ML estimates for possibly hypothetical materials (not simulated directly).

SnO2-terminated BaSnO₃ (001) (cubic perovskite structure)/Pt₃Sn (111) interface
functional: ML-r2SCAN+rVV10
remark: this method failed a lab check
interfacial work of separation: 1.6 J m⁻²

film of InRu on amorphous ZrO₂
functional: ML-DFT-r2SCAN
remark: a learned potential made the glass
work per unit area to separate the interface without relaxation: 0.5 J m⁻²

orthorhombic MgGa₂SnN₄ [Pmn2₁], (230) surface plane
functional: ML-DFT-r2SCAN
surface energy per unit area: 1.7 J m⁻²

orthorhombic TlPbBr₃ [Cmcm]
functional: ML-r2SCAN+rVV10
conduction-band effective mass: 0.5 m_e

HgSTe (Te fraction 0.25)/GaAsSb (Sb fraction 0.5625) heterojunction, (001) orientation, at the in-plane lattice constant of GaSb
functional: ML-HSE06+SOC
remark: this method failed a lab check
VBO (HgS₀.₇₅Te₀.₂₅ − GaAs₀.₄₃₇₅Sb₀.₅₆₂₅): -0.6 eV

In0.875Ga0.125As/ZnSe0.625Te0.375 on GaAs(110)
functional: ML-HSE06+SOC
remark: this method failed a lab check
CBO (ZnSe₀.₆₂₅Te₀.₃₇₅ − In₀.₈₇₅Ga₀.₁₂₅As): 0.9 eV

β-In0.5Ga1.5O3/β-Al0.25Ga1.75O3 on β-Al1.25In0.5Ga0.25O3(−201)
functional: an ML model of a dielectric-dependent hybrid+SOC
remark: this method failed a lab check
VBO (β-In₀.₅Ga₁.₅O₃ − β-Al₀.₂₅Ga₁.₇₅O₃): 0.3 eV

Cmc21 Cs2Se3(010) on Fd-3m Ti2C(111)
functional: ML-r2SCAN+rVV10
remark: this method failed a lab check
interfacial work of separation: 2.2 J m⁻²

orthorhombic Y₂RuIrAl [Imm2]
functional: ML-DFT-r2SCAN
plasma energy ħω_p: 3.8 eV

BaTe (100) [Fm-3m]/InOF (100) [Fddd] heterojunction
functional: ML-r2SCAN+rVV10 with HSE06 band edges
VBO (BaTe − InOF): 3.0 eV

Se₀.₄₈Te₀.₂₆As₀.₂₆ glass
functional: ML-r2SCAN+D3
remark: a learned potential made the glass
predicted bandgap energy with band tails omitted: 1.3 eV

tetragonal LiMg₂InTe₄ [I-42m], (102) surface plane
functional: an ML model of the study of adsorption in HSE06 (starting from r2SCAN+rVV10's structures)
adsorption energy E_ads of S at the HSE06 level: 0.3 eV

IrTi15O32 [C2], neutral O vacancy, O-rich
functional: ML-DFT-r2SCAN
formation enthalpy: 2.4 eV

hexagonal Tl₉Fe₂RuO₉ [P-6m2], (11-21) surface plane
functional: ML-DFT-r2SCAN
ionization energy: 3.7 eV

hexagonal La₇Ni₂₃Rh₅ [P-62m]
functional: ML-DFT-r2SCAN
plasma energy ħω_p: 2.1 eV

monoclinic Zr₅MnN₆ [C2/m], (131) surface plane
functional: ML-DFT-r2SCAN
WF: 2.3 eV

bilayer TaMo₂S₃
functional: ML-r2SCAN+rVV10
remark: this method failed a lab check
work of adhesion: 0.40 J m⁻²

CaGe deposited on 6H-SiC (0001)
functional: ML-DFT-r2SCAN
energy per unit interface area: 1.9 J m⁻²

La4Rh2Ga [Cc], Ga and Rh on each other's sites, charge: 0
functional: ML-DFT-r2SCAN
energy cost of swapping two nearby atoms: 0.6 eV

Ti3Ge [P42/n], (130) surface
functional: ML-DFT-r2SCAN
surface energy per unit area: 2.0 J m⁻²

monoclinic Ca₅Zn₂ [C2/c], (100) surface plane
functional: ML-DFT-r2SCAN
ΔE_CO* (r2SCAN): -1.5 eV

Y8Zn2In [C2/m]
functional: ML-PBEsol+SOC
bulk resistivity at room temperature: 151 μΩ·cm

WSSe monolayer (S side down)/Mg (10-10)
functional: ML-r2SCAN+rVV10
energy per unit area to separate the interface into unrelaxed slabs: 0.6 J m⁻²

monoclinic WAs₂Te₂O₁₀ [C2/c], (100) surface plane
functional: ML-DFT-r2SCAN
ΔE_OH* (r2SCAN): 1.8 eV

MgAl2Sb2Se4 [P-3m1], (10-11) surface
functional: ML-RPBE
E_ads of COOH (RPBE): -0.5 eV

rhombohedral YOF [R-3m], O self-interstitial, at the defect's most favorable μ limit
functional: ML-r2SCAN with HSE06 band edges
remark: further charges may be stable
formation energy with the Fermi level at midgap: 1.2 eV

cubic Mg₃SeO₆ [Ia-3]
functional: ML-DFT-r2SCAN
B0: 154 GPa

crystalline Ru3Zr on amorphous Al2O3 with 2 O/nm² between them
functional: ML-DFT-r2SCAN
remark: a learned potential made the glass; this method failed a lab check
effective work function: 4.3 eV

Tl in Ni at 850 K
functional: ML-DFT-r2SCAN
grain-boundary segregation free energy ΔG_seg: -1.0 eV

Sc₀.₆₇Ta₀.₁₅Zr₀.₁₄Si₀.₀₄O₁.₇₄ glass
functional: ML-r2SCAN+rVV10
remark: a learned potential made the glass
ρ: 4.9 g/cm3

monoclinic Bi₂U₃O₁₂ [C2/c]
functional: ML-DFT-HSE06
predicted bandgap energy: 3.3 eV

hafnium lanthanum oxynitride glass (Hf₀.₉₄La₀.₀₆O₀.₈₆₅N₀.₇₃₇)
functional: ML-r2SCAN+rVV10
remark: a learned potential made the glass
ρ: 9.8 g/cm3